Surrogate-model predictions

With ML-r2SCAN+rVV10, we obtain for R3m RbIO3(11-20) on P-4m2 CdZnTe2(100) [zincblende (110)] a work per unit area to separate the interface into two free surfaces of 0.6 J/m2. With ML-r2SCAN+rVV10, we obtain for Ibam Ti6Ge5(010) on P2/c YTaO4(001) (remark: this method failed a lab check: work of separation) a work per unit area to separate the interface into two free surfaces of 1.4 J/m2. Calculations on Pnma NiSi(001) on Fm-3m Pt(100) with ML-r2SCAN+rVV10 yield a work per unit area to separate the interface into two free surfaces of 4.9 J/m2. With ML-r2SCAN+rVV10, we obtain for P42/mnm CrO2(101) on Pnma PbCl2(001) (remark: this method failed a lab check: work of separation) a work per unit area to separate the interface into two free surfaces of 0.6 J/m2. With ML-r2SCAN+rVV10, we obtain for P63/mmc Sm(0001) on Cmcm HfGe2(010) a work per unit area to separate the interface into two free surfaces of 2.8 J/m2. With ML-r2SCAN+rVV10, we obtain for the zinc aluminum telluride (100)/gallium antimonide (100) interface a work per unit area to separate the interface into two free surfaces of 0.9 J/m2. Calculations on the zirconium monosilicide (111)/platinum diselenide (0001) interface with ML-r2SCAN+rVV10 yield a work per unit area to separate the interface into two free surfaces of 1.1 J/m2. With ML-r2SCAN+rVV10, we obtain for a cerium (111) coating on MgB-terminated magnesium diboride (10−14) (aluminium diboride structure) (remark: this method has passed no lab check, and failed one on pairs that react) a reversible work per unit area to separate the interface into two free surfaces of 2.9 J/m2. Calculations on the cobalt monogermanide (100)/cadmium diarsenide (110) interface with ML-r2SCAN+rVV10 (remark: this method failed a lab check: work of separation) yield a work per unit area to separate the interface into two free surfaces of 1.5 J/m2. With ML-r2SCAN+rVV10, we obtain for the palladium (111)/calcium chromate (100) interface (remark: this method failed a lab check: work of separation) a work per unit area to separate the interface into two free surfaces of 0.9 J/m2. With ML-r2SCAN+rVV10, we obtain for P63/mmc WS2(0001) on Pnma CaSnO3(100) a work per unit area to separate the interface into two free surfaces of 0.4 J/m2. With ML-r2SCAN+rVV10, we obtain for the ruthenium dioxide (100)/barium hexafluorosilicate (11-20) interface (remark: this method failed a lab check: work of separation) a work per unit area to separate the interface into two free surfaces of 0.3 J/m2. With ML-r2SCAN+rVV10, we obtain for the Mo3Al2C (100)/neodymium orthoborate (101) interface (remark: this method failed a lab check: work of separation) a work per unit area to separate the interface into two free surfaces of 1.4 J/m2. Calculations on the magnesium iodide (0001)/lithium iodide (110) interface with ML-r2SCAN+rVV10 yield a work per unit area to separate the interface into two free surfaces of 0.1 J/m2. Calculations on the HoRh (110)/zinc (0001) interface with ML-r2SCAN+rVV10 yield a work per unit area to separate the interface into two free surfaces of 2.2 J/m2. Calculations on the tantalum monoboride (010)/zinc antimonate (100) interface with ML-r2SCAN+rVV10 (remark: this method failed a lab check: work of separation) yield a work per unit area to separate the interface into two free surfaces of 4.4 J/m2. Calculations on the cubic tantalum nitride (100)/tungsten monoboride (001) interface with ML-r2SCAN+rVV10 yield a work per unit area to separate the interface into two free surfaces of 4.5 J/m2. With ML-r2SCAN+rVV10, we obtain for the Si3Ge (112) [diamond structure (110)]/rubidium oxide (110) interface a work per unit area to separate the interface into two free surfaces of 1 J/m2. With ML-r2SCAN+rVV10, we obtain for the Nb3B4 (001)/magnesium (10-10) interface a work per unit area to separate the interface into two free surfaces of 2.8 J/m2. Calculations on the Y4C5 (010)/ErNiSb (110) interface with ML-r2SCAN+rVV10 (remark: this method failed a lab check: work of separation) yield a work per unit area to separate the interface into two free surfaces of 2.4 J/m2. Calculations on P4/mmm MnIr(110) on Pm-3m TmAu(100) with ML-r2SCAN+rVV10 yield a work per unit area to separate the interface into two free surfaces of 3.6 J/m2. Calculations on P4/mbm Nb3B2(110) on P3121 Se(10-10) with ML-r2SCAN+rVV10 (remark: this method failed a lab check: work of separation) yield a work per unit area to separate the interface into two free surfaces of 3.9 J/m2. Calculations on the Ti3InN (111)/ditantalum silicide (211) interface with ML-r2SCAN+rVV10 yield a work per unit area to separate the interface into two free surfaces of 4.1 J/m2. Calculations on P4/mmm CoPt(001) on Cc Cu2SiSe3(010) with ML-r2SCAN+rVV10 (remark: this method failed a lab check: work of separation) yield a work per unit area to separate the interface into two free surfaces of 2.8 J/m2. Calculations on Fm-3m LaTe(100) on P21212 Pd7Se4(100) with ML-r2SCAN+rVV10 yield a work per unit area to separate the interface into two free surfaces of 2.2 J/m2. Calculations on the yttrium orthoferrite (110)/rhombohedral lanthanum aluminate (10-11) interface with ML-r2SCAN+rVV10 yield a work per unit area to separate the interface into two free surfaces of 3.3 J/m2. With ML-r2SCAN+rVV10, we obtain for Fd-3m Bi2Ru2O7(111) on P63/mmc Co(0001) a work per unit area to separate the interface into two free surfaces of 2.4 J/m2. Calculations on the barium magnesium fluoride (010)/copper cadmium germanium selenide (103) interface with ML-r2SCAN+rVV10 yield a work per unit area to separate the interface into two free surfaces of 0.3 J/m2. Calculations on the Mo3B2 (201)/zirconium ditelluride (0001) interface with ML-r2SCAN+rVV10 yield a work per unit area to separate the interface into two free surfaces of 1.1 J/m2. With ML-r2SCAN+rVV10, we obtain for Pm-3m Po(100) on Immm Ti3B4(001) a work per unit area to separate the interface into two free surfaces of 2.3 J/m2. With ML-r2SCAN+rVV10, we obtain for the ScRh3 (111)/potassium iodide (110) interface (remark: this method failed a lab check: work of separation) a work per unit area to separate the interface into two free surfaces of 0.8 J/m2. With ML-r2SCAN+rVV10, we obtain for Fm-3m Al(100) on Fm-3m SnF3(100) (remark: this method failed a lab check: work of separation) a work per unit area to separate the interface into two free surfaces of 0.5 J/m2.